SnMoO4 in I4_1md by ML-r2SCAN+U => largest phonon DOS gap 32 cm-1